Estimates from a network trained on simulations for materials that may not exist (not calculations)

ordered ZnSnSb₁.₅As₀.₅ in C2, Ti-for-Sn substitution by ML-r2SCAN+rVV10, against HSE06's band edges → deepest defect energy level (above the VBM or below the CBM, whichever is closer) 0.131 eV
O₃SnZr in R3̄, interstitial H by ML-r2SCAN+rVV10, against HSE06's band edges → deepest defect energy level (above the VBM or below the CBM, whichever is closer) 1.15 eV